# Properties predicted by machine learning for possibly hypothetical materials (not first-principles results)

| Formula | Space group | Case | Method | Remark | Result |
|---|---|---|---|---|---|
| β-Al0.75Ga1.25O3/β-In0.25Ga1.75O3 on β-Al0.75In0.25GaO3(001) | - | - | an ML model of a dielectric-dependent hybrid with spin–orbit coupling | this method failed a lab check | ΔEc (β-In0.25Ga1.75O3 relative to β-Al0.75Ga1.25O3) -0.80 eV |
| Fe2Co3Al | Cmmm | (010) surface | ML-DFT-r2SCAN | - | *CH3 adsorption energy ΔE from r2SCAN 0.36 eV |
| GaN covered by amorphous Ba0.5P0.5O1.71N0.19 | - | - | ML-r2SCAN with hybrid band edges | a learned potential made the glass; this method failed a lab check | electron barrier height 2.75 eV |
| melt-quenched amorphous Ta–Sc–Sr–O (15.9 at.% Ta, 14.2 at.% Sc, 4.5 at.% Sr and 65.5 at.% O) | - | - | ML-DFT-r2SCAN | a learned potential made the glass | predicted gap with tail states 3.90 eV |
| ZnF2(110) (rutile structure) covered by Co(0001) | - | - | ML-r2SCAN+rVV10 with HSE06 band edges | - | electron Schottky barrier 1.70 eV |
| NiFeSnP3O12 | R3c | - | ML-DFT-HSE06 | - | predicted energy gap 3.94 eV |
| monolayer BiOCl on TiS2 | - | - | ML-r2SCAN+rVV10 with HSE06 band edges | this method failed a lab check | electron Schottky barrier 1.27 eV |
| Hf3Si | Pm-3n | (Hf_Si + Si_Hf) defect complex, charge: 0 | ML-DFT-r2SCAN | - | E_f (close antisite pair) 1.54 eV |
| K20Si3GeP12 | Pc | (101) surface, from the bulk band edges | ML-r2SCAN+rVV10 | - | VBM depth below vacuum 2.31 eV |
| Au2O7Te2 | Pba2 | substitutional fluorine impurity at the oxygen site | ML-r2SCAN+rVV10 with HSE06 band edges | further charges may be stable | (+/0) thermodynamic transition level above the valence band edge 1.72 eV |
| BiAgBa2 | Fm-3m | - | ML-DFT-HSE06 | - | optical permittivity ε_opt 23.9 |
| (0001)-oriented RuPrCl surface | P-3m1 | - | ML-r2SCAN+rVV10 | - | workfunction 4.53 eV |
| amorphous N30Si28Ti22Al20 oxide | - | - | ML-DFT-r2SCAN | a learned potential made the glass | low-frequency dielectric constant 7.9 |
| Sr3CaMg2W2O12 | P1 | - | ML-r2SCAN+U and HSE06 | - | optical permittivity ε_opt 3.91 |
| amorphous Hf61Ti28Nb11 oxide | - | - | ML-r2SCAN+rVV10 | a learned potential made the glass | per-atom formation energy -3.52 eV atom⁻¹ |
| Sr2NaGeSbO2 | P3 | - | ML-r2SCAN+rVV10 | - | enthalpy of formation -1.88 eV atom⁻¹ |
| Sr3Al2TiO9 | P-3m1 | - | ML-DFT-r2SCAN | - | enthalpy of formation -3.08 eV atom⁻¹ |
| NiGe2As2IrW2 | P6_3mc | - | ML-DFT-r2SCAN | - | intrinsic resistivity at 300 K 51 μΩ cm |
| TlNa2AsS4 | P-1 | - | ML-DFT-r2SCAN | - | K0 20.3 GPa |
| C11H14N4O9 | P2_1 | - | ML-r2SCAN+rVV10 | - | K0 19.0 GPa |
| Ba3SbAs | P2_1/c | - | ML-r2SCAN+rVV10 | - | me* 0.64 m_0 |
| Ir5MnNb4 | C2/m | - | ML-DFT-r2SCAN | - | unscreened plasma frequency 3.55 eV |
| BeInAl2AsSe3S | P31c | (0001) surface | ML-DFT-r2SCAN | - | surface formation energy 0.17 J m-2 |
| interface of In0.3125Ga0.6875As0.75Sb0.25 with Ga0.5Al0.5As0.375P0.625, pseudomorphic on In0.15Ga0.85As(001) | - | - | ML-HSE06 with spin–orbit coupling | this method failed a lab check | ΔEv (In0.3125Ga0.6875As0.75Sb0.25 relative to Ga0.5Al0.5As0.375P0.625) 0.85 eV |
| Cd4SeS3 | Pmn2_1 | carbon interstitial defect | an ML model of the study of a defect (r2SCAN, against HSE06's band edges) | further charges may be stable | defect formation enthalpy at mid-gap EF under the growth conditions most favourable to the defect 4.46 eV |
| amorphous SiO2/HfO2 with an oxide layer of 75% Yb and 25% Eu | - | - | ML-DFT-r2SCAN | a learned potential made the glass; this method failed a lab check; the HfO2 is largely crystalline | Vt shift -0.302 V |
| amorphous Ge92Mn8 oxynitride with 26% N | - | - | ML-DFT-r2SCAN | a learned potential made the glass | ΔE_form -1.66 eV atom⁻¹ |
| PdSc gate on amorphous Al2O3, with 7 O/nm² at the interface | - | - | ML-DFT-r2SCAN | a learned potential made the glass; this method failed a lab check | gate electrode EWF 3.97 eV |
| AlLiC | R-3m | substitutional dysprosium impurity at the aluminum site, at the defect's most favorable μ limit | ML-r2SCAN with HSE06 band edges | further charges may be stable | defect formation energy E^f for a mid-gap Fermi level 1.99 eV |
| largely disordered Re3Ca gate on amorphous ZrO2, with 4.5 O/nm² at the interface | - | - | ML-DFT-r2SCAN | a learned potential made the glass; this method failed a lab check | gate electrode EWF 3.64 eV |
| InP0.9375Sb0.0625/InP on GaSb(110) | - | - | ML-HSE06 with spin–orbit coupling | this method failed a lab check | ΔEv (InP0.9375Sb0.0625 relative to InP) 0.12 eV |
| Sn2ZnMgAs2P2 | C2 | vacant phosphorus site | ML-r2SCAN with HSE06 band edges | further charges may be stable | (+/0) thermodynamic transition level above the valence band edge 0.51 eV |